Surrogate-model predictions

α-quartz silica (P3221, no. 154), lithium substitutional on silicon next to carbon in an interstitial position; surrogate HSE (remark: shallow levels aren't counted); transition level below conduction band (-2/-3) 1.23 eV
monoclinic hafnium oxide, copper in an interstitial position next to fluorine in an interstitial position; estimated HSE (remark: shallow levels aren't counted); transition level below conduction band (0/-2) 0.63 eV
α-quartz germanium dioxide, carbon substitutional on oxygen next to nitrogen in an interstitial position; ML-estimated HSE (remark: shallow levels aren't counted); transition level below conduction band (+3/+2) 4.58 eV
monoclinic zirconia (P21/c, no. 14), iodine substitutional on oxygen next to an oxygen self-interstitial; surrogate HSE (remark: shallow levels aren't counted); transition level below conduction band (+1/-1) 2.98 eV
zinc blende Si0.5Ge0.5 (F-43m, no. 216), bismuth substitutional on silicon next to a zinc substitutional on silicon, an ordered alloy; ML-HSE (remark: shallow levels aren't counted); transition level below conduction band (0/-1) 0.98 eV
wurtzite beryllium oxide (P63mc, no. 186), barium substitutional on beryllium next to a strontium substitutional on beryllium; ML-HSE (remark: shallow levels aren't counted); transition level below conduction band (+1/0) 7.84 eV
diamond cubic silicon, substitutional silver impurity next to potassium in an interstitial position; ML-predicted HSE (remark: shallow levels aren't counted); transition level below conduction band (+1/0) 0.77 eV
zinc-blende GaSb (F-43m), Ca on Ga's site next to a vacancy of Sb; estimated HSE (remark: shallow levels aren't counted); transition level below conduction band (0/-2) 0.18 eV
magnesium oxide (Fm-3m, no. 225), magnesium vacancy defect next to a magnesium vacancy defect; ML-predicted HSE (remark: shallow levels aren't counted); transition level below conduction band (-3/-4) 4.05 eV
wurtzite ZnO (P63mc), vacancy of Zn next to interstitial Li; ML-HSE (remark: shallow levels aren't counted); transition level below conduction band (0/-1) 2.12 eV
cubic diamond (carbon), substitutional beryllium impurity next to a substitutional bismuth impurity; ML-HSE (remark: shallow levels aren't counted); transition level below conduction band (+1/0) 2.74 eV
cubic yttrium oxide, germanium substitutional on yttrium next to potassium in an interstitial position; surrogate HSE (remark: shallow levels aren't counted); transition level below conduction band (-1/-2) 0.83 eV
wurtzite gallium nitride, oxygen substitutional on nitrogen next to a gallium self-interstitial; ML-predicted HSE (remark: shallow levels aren't counted); transition level below conduction band (+2/+1) 0.7 eV
hafnon (hafnium silicate), niobium substitutional on hafnium next to a zinc substitutional on silicon; ML-predicted HSE (remark: shallow levels aren't counted); transition level below conduction band (0/-1) 5.97 eV
tetragonal SrTiO3 (I4/mcm), Si on Sr's site next to a vacancy of Ti; ML-predicted HSE (remark: shallow levels aren't counted); transition level below conduction band (+2/-2) 2.27 eV
β-silicon nitride (P63/m, no. 176), aluminum substitutional on silicon next to an iron substitutional on silicon; ML-predicted HSE (remark: shallow levels aren't counted); transition level below conduction band (0/-1) 4.83 eV
romarchite (tin monoxide), potassium substitutional on tin next to a magnesium substitutional on tin; surrogate HSE (remark: shallow levels aren't counted); transition level below conduction band (0/-1) 0.46 eV
theta-alumina, arsenic substitutional on oxygen next to hydrogen in an interstitial position; ML-predicted HSE (remark: shallow levels aren't counted); transition level below conduction band (+1/0) 4.59 eV
zinc-blende InP (F-43m), P on In's site next to Ti on In's site; ML-estimated HSE (remark: shallow levels aren't counted); transition level below conduction band (+3/+2) 0.91 eV
wurtzite aluminum nitride (P63mc, no. 186), arsenic substitutional on nitrogen next to an arsenic substitutional on nitrogen; ML-predicted HSE (remark: shallow levels aren't counted); transition level below conduction band (+3/+2) 5.31 eV
HfZrO4 (Pc), Ag on Zr's site next to W on Zr's site, an ordered alloy; surrogate HSE (remark: shallow levels aren't counted); transition level below conduction band (+1/0) 4.35 eV
Cu2O (Pn-3m), Cl on O's site next to interstitial Ni; ML-predicted HSE (remark: shallow levels aren't counted); transition level below conduction band (+1/0) 0.9 eV
hexagonal lanthanum oxide, titanium substitutional on lanthanum next to a zirconium substitutional on lanthanum; ML-estimated HSE (remark: shallow levels aren't counted); transition level below conduction band (-1/-2) 0.49 eV
anatase titanium dioxide (I41/amd, no. 141), chlorine substitutional on oxygen next to vanadium in an interstitial position; ML-HSE (remark: shallow levels aren't counted); transition level below conduction band (+7/+6) 3.38 eV